# Output of a DFT surrogate (not simulated directly)

Calculations on Ni2MoO5 [Cc] with ML-r2SCAN+U+rVV10 and HSE06 yield an electronic permittivity of 5.4.
With ML-DFT-r2SCAN, we obtain for the interface between tantalum disilicide and β-Ga2O3(010) an interface energy of 1.7 J/m².
With ML-r2SCAN+U and HSE06, we obtain for monoclinic GaWV2O6 [Cm] a static dielectric constant of 16.
With ML-DFT-r2SCAN, we obtain for tetragonal AmCBr3F4 [I41/acd] an electron effective mass of 25 electron masses.
With ML-DFT-PBEsol, we obtain for orthorhombic Al4Ir2S9 [Pbcn] a predicted band gap of 1.4 eV.
With an ML model of a learned potential, we obtain for amorphous Si-Mg-La-Ti-O-N (cation ratio Si:Mg:La:Ti = 45:30:21:4, N/(N+O) = 0.31) a density of 3.8 g/cm³.
Calculations on tetragonal Cu2ZnSiTe4(001) deposited on rhombohedral Ba3As2O8(0001), fit 2 with ML-r2SCAN+rVV10 with HSE06 band edges yield a valence offset (film less substrate) of 2.9 eV.
With ML-r2SCAN+rVV10 with HSE06 band edges, we obtain for trigonal MgAl2C2(0001) deposited on cubic germanium(111), fit 3 a valence offset (film less substrate) of -0.8 eV.
Calculations on a hexagonal ZrTi2(21-30) slab [P6/mmm] with an ML model of the study of adsorption in HSE06+D4 (starting from r2SCAN's structures) yield an adsorption energy of OH by HSE06+D4 of -2.8 eV.
Calculations on cubic Ba2MgIn [Fm-3m] with ML-r2SCAN, quasi-harmonic to first order yield a mean linear thermal expansion at 300 K by r2SCAN of 22 10⁻⁶/K.
Calculations on Zr5Si3 on AlGaN2(0001) with ML-r2SCAN with HSE06 band edges (remark: this method failed a lab check) yield an electron barrier of 0.7 eV.
Calculations on monolayer antimonene on Tl(0001) with ML-r2SCAN+rVV10 yield a unrelaxed work of separation of 0.5 J/m².
Calculations on AuCu on O-terminated diamond(111) with ML-DFT-r2SCAN yield an interface energy of -1.1 J/m².
With ML-DFT-r2SCAN, we obtain for a monoclinic GaSbO4(11-1) slab [P21/c] an ionization energy of 8.0 eV.
Calculations on hafnium silicate with a largely disordered Cd3Al metal gate with ML-DFT-r2SCAN (remark: a learned potential made the glass; this method failed a lab check) yield an effective work function of 4.0 eV.
With ML-DFT-HSE06, we obtain for monoclinic Na3HfTaSi3S12 [Cc] (remark: without LO-TO splitting) a highest zone-center phonon of 599 cm⁻¹.
Calculations on a trigonal ZrV8W3(11-20) slab [P3m1] with an ML model of the study of adsorption in HSE06+D4 (starting from r2SCAN's structures) yield an adsorption energy of F by HSE06+D4 of -2.7 eV.
Calculations on tetragonal Sc8Ti8C5N3 [I-4] with ML-DFT-PBEsol yield a formation energy of -0.9 eV per atom.
With ML-r2SCAN with HSE06 band edges, we obtain for Ti on O's site in SnO2 [Pbcn] (remark: further charges may be stable) a transition level above valence band (+1/0) of 3.1 eV.
Calculations on CaZnTi2O6 [P21] with ML-DFT-r2SCAN yield a shear modulus of 79 GPa.
With ML-DFT-r2SCAN, we obtain for an amorphous SiO2/HfO2 gate stack with 75% La–25% Be oxide dipole layer (remark: a learned potential made the glass; this method failed a lab check; the HfO2 is largely crystalline) a threshold shift of -0.51 V.
With ML-r2SCAN+rVV10, we obtain for monoclinic AuGaI4 [C2/c] a formation energy of -0.3 eV per atom.
With ML-r2SCAN+rVV10, we obtain for amorphous Si-Al-O-N (cation ratio Si:Al = 79:21, N/(N+O) = 0.63) (remark: a learned potential made the glass) a density of 2.9 g/cm³.
Calculations on a fluorine substitutional on sulfur in cubic ZrS2 [Fd-3m] with ML-DFT-HSE06 (remark: further charges may be stable) yield a transition level above valence band (+1/0) of 1.2 eV.
Calculations on amorphous SiYZrBOx (Si:Y:Zr:B = 37:30:26:7) with ML-r2SCAN with HSE06's shift (remark: a learned potential made the glass; this method failed a lab check) yield a predicted Tauc gap of 5.7 eV.
With ML-DFT-r2SCAN, we obtain for hexagonal Pu5Pb3 [P63/mcm] a formation energy of -0.5 eV per atom.
With ML-r2SCAN+rVV10, we obtain for amorphous niobium barium oxide (Ba/(Nb+Ba) = 0.1) (remark: a learned potential made the glass) a Young's modulus of 61 GPa.
With ML-r2SCAN with HSE06's shift, we obtain for amorphous Ni55Zr29La16 oxide (remark: a learned potential made the glass; this method failed a lab check) a predicted Tauc gap of 4.5 eV.
With ML-r2SCAN+U, we obtain for tetragonal GaMnPuO6 [P42nm] a formation energy of -2.3 eV per atom.
With ML-DFT-r2SCAN, we obtain for the interface between nickel and β-Ga2O3(-201) an interface energy of 2.0 J/m².
Calculations on selenium in ruthenium at 450 K with ML-DFT-r2SCAN yield a free energy of segregation to grain boundaries of -1.3 eV.
With ML-DFT-HSE06, we obtain for KCaYH6 [P321] a predicted band gap of 4.1 eV.